Rough figures, taken from calculations and perturbed at random

[approximate hybrid DFT (HSE06)] alpha-Al2O3 (R-3c), C on O's site (remark: C_O(+4) may not be converged): charge-state transition level (4+/3+) referenced to the VBM = 1.43 eV
[approximate hybrid DFT (HSE06)] monoclinic HfO2 (P21/c), La on Hf's site next to Lu on Hf's site (remark: the host may rearrange around La_Hf–Lu_Hf(0)): charge-state transition level (0/2-) referenced to the VBM = 0.82 eV